Estimates from a network trained on simulations for known or invented materials (not simulated directly).

Calculations on the c-BN(001)/TaAl3 interface with ML-r2SCAN with HSE06 band edges (remark: this method failed a lab check) yield a Schottky barrier Φn of 2.99 eV.
Calculations on the 6H-SiC(0001)/Nb5Si3 interface with ML-r2SCAN with HSE06 band edges (remark: this method failed a lab check) yield a Schottky barrier Φn of 1.03 eV.
Calculations on AuIn2 on Si(110) with ML-r2SCAN with HSE06 band edges (remark: this method failed a lab check) yield a Schottky barrier Φn of 0.70 eV.
With ML-r2SCAN with HSE06 band edges, we obtain for the Si(110)/VNi2Ga interface (remark: this method failed a lab check) a Schottky barrier Φn of 0.45 eV.